A fitted model's guesses for materials that may not exist (not first-principles results)

| crystal | space group | method | result |
|---|---|---|---|
| In2FeBr4F2 | I4/mmm | ML-r2SCAN+U+rVV10 | enthalpy of formation -1.33 eV atom⁻¹ |
| Cs4PdLu3O8 | C2 | ML-r²SCAN | hole mass 6.4 m_e |
| P63/mmc K3As(0001) on Fm-3m Mg2Si(111) | - | ML-r2SCAN+rVV10 with HSE06 band edges | valence band discontinuity ΔEv (positive if higher in the film) -0.55 eV |
| orthorhombic perovskite LaCrO3(100)/monoclinic ZrSe3(001) heterojunction | - | ML-r2SCAN+rVV10 with HSE06 band edges | valence band discontinuity ΔEv (positive if higher in the film) -0.65 eV |